InP (001)/SrVO3 interface by ML-r2SCAN with HSE06 band edges (remark: this method failed a lab check) → electron barrier 0.3 eV
ScSb on AlN(0001) by ML-r2SCAN with HSE06 band edges (remark: this method failed a lab check) → electron barrier 2.4 eV
c-BN (001)/NiSb interface by ML-r2SCAN with HSE06 band edges (remark: this method failed a lab check) → electron barrier 3.3 eV
Ni2In on BeTe(001) by ML-r2SCAN with HSE06 band edges (remark: this method failed a lab check) → electron barrier 1.8 eV
Cd2SeTe (001)/TaRu interface by ML-r2SCAN with HSE06 band edges (remark: this method failed a lab check) → electron barrier 0.1 eV
ZrNi on F-terminated diamond(110) by ML-r2SCAN with HSE06 band edges (remark: this method failed a lab check) → electron barrier 0.8 eV
β-Ga2O3 (-201)/LaPd3 interface by ML-r2SCAN with HSE06 band edges (remark: this method failed a lab check) → electron barrier 0.0 eV
β-Ga2O3 (001)/YRh5 interface by ML-r2SCAN with HSE06 band edges (remark: this method failed a lab check) → electron barrier 0.3 eV
Os on SiGe(001) by ML-r2SCAN with HSE06 band edges (remark: this method failed a lab check) → electron barrier 0.7 eV
TiPdGe on Si(111), with segregated Ba by ML-r2SCAN with HSE06 band edges (remark: this method failed a lab check) → electron barrier 0.3 eV
N-terminated diamond (001)/Zr3Ir interface by ML-r2SCAN with HSE06 band edges (remark: this method failed a lab check) → electron barrier 3.5 eV
Ge (110)/ReO3 interface by ML-r2SCAN with HSE06 band edges (remark: this method failed a lab check) → electron barrier 0.5 eV
Ge (111)/EuSi2 interface by ML-r2SCAN with HSE06 band edges (remark: this method failed a lab check) → electron barrier 0.5 eV
Ge (111)/GdSi interface by ML-r2SCAN with HSE06 band edges (remark: this method failed a lab check; 4f levels left out) → electron barrier 0.4 eV
Si (111)/Sc2Pt interface, with Ir segregated at the interface by ML-r2SCAN with HSE06 band edges (remark: this method failed a lab check) → electron barrier 0.3 eV
3C-SiC (001)/PdZn interface by ML-r2SCAN with HSE06 band edges (remark: this method failed a lab check) → electron barrier 0.7 eV
Si (110)/ScB12 interface, with In segregated at the interface by ML-r2SCAN with HSE06 band edges (remark: this method failed a lab check) → electron barrier 0.5 eV
AlN (000-1)/PdZn interface by ML-r2SCAN with HSE06 band edges (remark: this method failed a lab check) → electron barrier 3.5 eV
ScPd2Ga on Si(001), with segregated Er by ML-r2SCAN with HSE06 band edges (remark: this method failed a lab check; 4f levels left out) → electron barrier 0.3 eV
HfGa2 on BP(110) by ML-r2SCAN with HSE06 band edges (remark: this method failed a lab check) → electron barrier 1.3 eV
Rh2P on AlAs(001) by ML-r2SCAN with HSE06 band edges (remark: this method failed a lab check) → electron barrier 0.9 eV
InGaP2 (001)/MgIn interface by ML-r2SCAN with HSE06 band edges (remark: this method failed a lab check) → electron barrier 0.7 eV
TaN on AlGaN2(000-1) by ML-r2SCAN with HSE06 band edges (remark: this method failed a lab check) → electron barrier 1.9 eV
TiS on AlGaN2(000-1) by ML-r2SCAN with HSE06 band edges (remark: this method failed a lab check) → electron barrier 1.5 eV